Estimated by a model fitted to DFT

4H-SiC (P63mc), S on C's site next to interstitial Be
functional: surrogate HSE06
remark: shallow levels aren't counted
transition level above valence band (+1/0): 2.62 eV

baddeleyite-type HfO<sub>2</sub>, complex formed by lutetium substituting for hafnium and tin substituting for hafnium (LuHf–SnHf)
functional: ML-estimated HSE06
binding energy (positive if they attract) (Lu_Hf(+1) + Sn_Hf(0) → Lu_Hf–Sn_Hf(+1)): 0.16 eV